These calculated values have been blurred a little, so none is exact

C (Fd-3m), Ge on C's site next to Ge on C's site
functional: approximate HSE06
(+1/0) charge transition level above the VBM: 0.9 eV

corundum (Al2O3), Zr_Al–Zr_Al pair
functional: approximate HSE06
(−1/−2) charge transition level above the VBM: 7.82 eV

α-quartz SiO2, C_O–F_i pair
functional: approximate HSE06
remark: C_O–F_i can rearrange into a lower defect
(0/−1) charge transition level above the VBM: 6.1 eV

3C-SiC (F-43m, #216), V_C–V_Si pair
functional: approximate HSE06
(+1/0) charge transition level above the VBM: 1.05 eV